Estimated by a model fitted to DFT

## crystalline InGaZnO4, with Ga and Zn ordered in rows, Ge at a Zn site paired with Zr in place of one Zn atom
surrogate HSE06 results
remark: shallow levels aren't counted
transition level above valence band (+4/+2): 2.8 eV

## periclase (MgO), Al on the Mg sublattice paired with the C-on-O substitution at nearest-neighbour distance
surrogate HSE06 results
remark: shallow levels aren't counted
transition level above valence band (+3/+1): 1.85 eV

## alpha-Al2O3, interstitial Cr next to interstitial K
ML-predicted HSE06 results
remark: shallow levels aren't counted
position of the +4/+3 level above the VBM: 1.29 eV

## quartz (SiO2) in P3221, Y_Si-F_i complex
surrogate HSE06 results
remark: shallow levels aren't counted
ε(-1/-2) − E_V: 3.58 eV

## polar orthorhombic HfO2, Mg substituting for Hf and the Ca_Hf substitutional defect side by side
ML-HSE06 results
remark: shallow levels aren't counted
transition level above valence band (0/-2): 1.33 eV

## HfZrO4 in Pc, P_Hf-Ti_Hf pair, an ordered alloy
ML-predicted HSE06 results
remark: shallow levels aren't counted
+1/0 ionization level above the VBM: 3.7 eV

## 3C-SiC, Al at a C site next to N on the Si site
ML-predicted HSE06 results
remark: shallow levels aren't counted
+1/0 level, VBM-referenced: 0.88 eV

## cubic diamond (C), first-neighbour pair formed by interstitial Cl and one B atom in place of a host C atom
ML-estimated HSE06 results
remark: shallow levels aren't counted
+1/0 charge-state transition energy above the VBM: 0.03 eV